Approximate values from a learned model.

Al₂Ag₃Sr in No. 63
functional: ML-r2SCAN meta-GGA
interband part of Im ε(ω) at a photon energy of 3 eV: 10

Sn₄Ag₄Lu₃ in No. 71
functional: ML-r2SCAN meta-GGA
interband part of Im ε(ω) at a photon energy of 3 eV: 18

Zn₆Sc₃Y₈Gd₄ in No. 152
functional: ML-r2SCAN meta-GGA
interband part of Im ε(ω) at a photon energy of 3 eV: 10

YCaAs in No. 139
functional: ML-r²SCAN+rVV10
interband part of Im ε(ω) at a photon energy of 3 eV: 10

Zr₃LaBN₃ in No. 221
functional: ML-r2SCAN meta-GGA
interband part of Im ε(ω) at a photon energy of 3 eV: 7.6

PbY in No. 63
functional: ML-r2SCAN meta-GGA
interband part of Im ε(ω) at a photon energy of 3 eV: 15

IrCd4 in Im-3m
functional: ML-r2SCAN meta-GGA
interband part of Im ε(ω) at a photon energy of 3 eV: 13

PuSc₃ in No. 62
functional: ML-r2SCAN meta-GGA
interband part of Im ε(ω) at a photon energy of 3 eV: 12

Cr₆Sc₁₂C₇N₅ in No. 8
functional: ML-r2SCAN meta-GGA
interband part of Im ε(ω) at a photon energy of 3 eV: 10

Au₂Ru₆In₂V₉Ba₃ in No. 111
functional: ML-r2SCAN meta-GGA
interband part of Im ε(ω) at a photon energy of 3 eV: 18

Ga₆In₆V₁₂MnLa₃ in No. 63
functional: ML-r2SCAN meta-GGA
interband part of Im ε(ω) at a photon energy of 3 eV: 17

La₄B₃ in No. 220
functional: ML-r²SCAN+rVV10
interband part of Im ε(ω) at a photon energy of 3 eV: 10

RhIr₅Ga₂Al₂ in No. 107
functional: ML-r2SCAN meta-GGA
interband part of Im ε(ω) at a photon energy of 3 eV: 15

Mn₅Cr₄ in No. 139
functional: ML-r2SCAN meta-GGA
interband part of Im ε(ω) at a photon energy of 3 eV: 16

Ga₁₄Al₃Mg₁₈La₃Ba₂ in No. 71
functional: ML-r2SCAN meta-GGA
interband part of Im ε(ω) at a photon energy of 3 eV: 15

Hf5MnPd4 in P4/mmm
functional: ML-r2SCAN meta-GGA
interband part of Im ε(ω) at a photon energy of 3 eV: 9

Ga₃Pd₂Ce in No. 63
functional: ML-r2SCAN meta-GGA
interband part of Im ε(ω) at a photon energy of 3 eV: 12

YLuZr21S27 in I-4
functional: ML-r2SCAN meta-GGA
interband part of Im ε(ω) at a photon energy of 3 eV: 5.5

Ta2W5Mo in Pbam
functional: ML-r2SCAN meta-GGA
interband part of Im ε(ω) at a photon energy of 3 eV: 20

Au₄Pd₃Ag₁₂In₃Ba₈ in No. 71
functional: ML-r2SCAN meta-GGA
interband part of Im ε(ω) at a photon energy of 3 eV: 6.6

Al₄NiY₅ in No. 123
functional: ML-r2SCAN meta-GGA
interband part of Im ε(ω) at a photon energy of 3 eV: 15

Ir₂Pd₅Sr in No. 71
functional: ML-r2SCAN meta-GGA
interband part of Im ε(ω) at a photon energy of 3 eV: 12

Au₂MgKSe₄ in No. 111
functional: ML-r2SCAN meta-GGA
interband part of Im ε(ω) at a photon energy of 3 eV: 2.6

TmAuSn in P4122
functional: ML-r2SCAN meta-GGA
interband part of Im ε(ω) at a photon energy of 3 eV: 16